{"compound": "Ga₁₂IrSn₃", "space_group": "#166", "method": "ML-r²SCAN", "remark": "without LO-TO splitting", "highest zone-center phonon frequency [cm-1]": 220}
{"compound": "K2LiCrAs2", "space_group": "Ibam", "method": "ML-r2SCANh", "remark": "without LO-TO splitting", "highest zone-center phonon frequency [cm-1]": 340}
{"compound": "ScFe2SnSbPb", "space_group": "Cm", "method": "ML-r²SCAN", "remark": "without LO-TO splitting", "highest zone-center phonon frequency [cm-1]": 248}
{"compound": "H₄PtTa₂", "space_group": "#62", "method": "ML-r²SCAN", "remark": "without LO-TO splitting", "highest zone-center phonon frequency [cm-1]": 1568}
{"compound": "Fe5Si2B6Os3O24", "space_group": "C2/c", "method": "ML-r2SCAN+U", "remark": "without LO-TO splitting", "highest zone-center phonon frequency [cm-1]": 1208}
{"compound": "GeAlOF5", "space_group": "Pbcm", "method": "ML-r²SCAN", "remark": "without LO-TO splitting", "highest zone-center phonon frequency [cm-1]": 919}
{"compound": "AcB₂O₆Sc", "space_group": "#148", "method": "ML-r²SCAN", "remark": "without LO-TO splitting", "highest zone-center phonon frequency [cm-1]": 1229}
{"compound": "InNb₃O₉", "space_group": "#15", "method": "ML-r²SCAN", "remark": "without LO-TO splitting", "highest zone-center phonon frequency [cm-1]": 976}